Values estimated by a neural network for possibly hypothetical materials:

Fe5Ge3O [I4/mcm]
functional: ML-r²SCAN
log moment slope with log volume: 0.74

V3GaO6 [Cmmm]
functional: ML-r²SCAN
log moment slope with log volume: 0.30

Sc4Ni2Sb [Fmmm]
functional: ML-r²SCAN
log moment slope with log volume: 1.62

Sr6Co2CuPd2O11 [I4/mmm]
functional: ML-r²SCAN+U
log moment slope with log volume: 0.19

Mg3Fe2W2O12 [P-1]
functional: ML-r²SCAN+U
log moment slope with log volume: 0.09

ordered Fr2MoBr2.5Cl2.5O [C2/c]
functional: ML-r²SCAN+U
log moment slope with log volume: 0.05

Gd3Ni6Pt2 [Im-3m]
functional: ML-r²SCAN
log moment slope with log volume: 0.13

LaFePdIn5 [Imm2]
functional: ML-r²SCAN
log moment slope with log volume: 0.62

RaPbMn2O5 [P4/nmm]
functional: ML-r²SCAN+U
log moment slope with log volume: 0.17

MnSn5 [P-62m]
functional: ML-r²SCAN
log moment slope with log volume: 0.76

Ni2Be3Si [R3m]
functional: ML-r²SCAN
log moment slope with log volume: 2.60

LaCo2GeSi [I4mm]
functional: ML-r²SCAN
log moment slope with log volume: 2.61

CsRb2CoO2 [I4/mmm]
functional: ML-r²SCAN
log moment slope with log volume: 0.05

Ba2CrZrO6 [I4/mmm]
functional: ML-r²SCAN+U
log moment slope with log volume: 0.59

Ba2HfIrO6 [P2_1/c]
functional: ML-r²SCAN+U
log moment slope with log volume: 0.24

CrPdRu2Se4S [P6_3/mmc]
functional: ML-r²SCAN
log moment slope with log volume: 0.99